Rough figures, taken from calculations and perturbed at random.

We report the approximate HSE06 binding energy of the complex (neutral defects, positive if bound) for Ge$_{\mathrm{Si}}$-Sb$_{\mathrm{Si}}$ in diamond cubic Si as about 0.05 eV.
The value we adopt for the approximate r2SCAN+rVV10 with HSE06 band edges conduction band offset E$_{c}$(CoCr$_{2}$O$_{4}$) − E$_{c}$(LaCuOS) of Fd$\bar{3}$m CoCr$_{2}$O$_{4}$(100) on a P4/nmm LaCuOS(001) substrate is -0.1 eV.
Turning to tin substituted for gallium or indium at the interface between In$_{0.25}$Ga$_{0.75}$N and the GaN(0001) substrate (sheet concentration of 0.95×10¹⁴ atoms/cm²), the approximate r2SCAN segregation energy from bulk GaN amounts to about -0.30 eV.
With exchange and correlation described by approximate HSE06, the binding energy of the complex (neutral defects, positive if bound) for F on O's site next to La on Zr's site in HfZrO4 (Pc, an ordered alloy) is about 5.00 eV.
Note that the approximate r2SCAN+rVV10 with HSE06 band edges conduction band offset E$_{c}$(Mo$_{0.5}$W$_{0.5}$Te$_{2}$) − E$_{c}$(PtSeTe) for 1L-Mo$_{0.5}$W$_{0.5}$Te$_{2}$/1L-PtSeTe is about 0.23 eV.
According to approximate HSE06, the segregation energy from bulk Si$_{0.25}$Ge$_{0.75}$ for Ge on (001)-oriented Si$_{0.25}$Ge$_{0.75}$ with Ga occupying Ge or Si lattice sites at the interface (sheet concentration of 1.59×10¹⁴ atoms/cm²) (remark: the alloy is an ordered stand-in) equals -0.09 eV.
The entry for Pd in hcp Co at 800 K records the approximate r2SCAN GB segregation energy at the energetically preferred site as -0.33 eV.
The metastable transition level ε(3-/4-) measured down from the CBM for O$_{\mathrm{N}}$-P$_{\mathrm{Si}}$ in β-Si$_{3}$N$_{4}$ (remark: some electrons of O_N–P_Si(-4) may be the host's own; O_N–P_Si(-4) may not be converged), according to approximate HSE06, is about 1.01 eV.
The approximate HSE06 result for the segregation energy from bulk GaN of interstitial F at the Al$_{0.25}$Ga$_{0.75}$N/GaN(0001) interface (sheet concentration of 2.85×10¹⁴ atoms/cm²) is -0.21 eV.
At the approximate HSE06 level, the binding energy of the complex (neutral defects, positive if bound) for F on S's site next to interstitial H in 2H-MoS2 (P63/mmc) is about 1.15 eV.
Applied to the ZnSe/MgS$_{0.9375}$Se$_{0.0625}$ interface, strained to Hg$_{0.0625}$Mg$_{0.9375}$S (110), approximate HSE06 with spin–orbit coupling gives the conduction band offset E$_{c}$(MgS$_{0.9375}$Se$_{0.0625}$) − E$_{c}$(ZnSe) as about 0.66 eV.
This section concerns Al$_{\mathrm{Zr}}$-N$_{\mathrm{O}}$ in Hf1 O4 Zr1 (Pc, ordered alloy), whose transition level ε(3+/+) measured down from the CBM in approximate HSE06 is about 3.26 eV.
The approximate r2SCAN+rVV10 with HSE06 band edges functional places the conduction band offset E$_{c}$(ZrS$_{3}$) − E$_{c}$(GeI$_{2}$) for ZrS3 on GeI2 at -0.94 eV.
Estimated rigid work of separation for the interface between crystalline AlNb and amorphous Al$_{2}$O$_{3}$, with 7 interfacial O atoms per nm² (remark: a learned potential made the glass) (approximate r2SCAN): about 1.91 J/m².
Note on the InAs/GaAs$_{0.5}$Sb$_{0.5}$ interface, strained to InAs (001): conduction band offset E$_{c}$(GaAs$_{0.5}$Sb$_{0.5}$) − E$_{c}$(InAs) with approximate HSE06 with spin–orbit coupling is 0.42 eV.
Checked the approximate HSE06 solute partitioning energy from germanium into Si$_{0.5}$Ge$_{0.5}$ for interstitial chlorine at the interface of Si$_{0.5}$Ge$_{0.5}$ grown on (001)-oriented germanium (sheet concentration of 1.55×10¹⁴ atoms/cm²) (remark: the alloy is an ordered stand-in) and got -0.2 eV.
Entry for 1L-LaOBr/1L-PbI$_{2}$ (remark: this method failed a lab check: barrier for holes): approximate r2SCAN+rVV10 with HSE06 band edges valence band offset E$_{v}$(PbI$_{2}$) − E$_{v}$(LaOBr) = about 1.30 eV.
As for a P$\bar{4}$2$_{1}$c Pd$_{4}$S(100) contact to Pbcn CaNb$_{2}$O$_{6}$(100) (remark: this method failed a lab check: a barrier's change between two metals on one substrate), the Φ$_{Bp}$ with approximate r2SCAN+rVV10 with HSE06 band edges comes out at 2.15 eV.
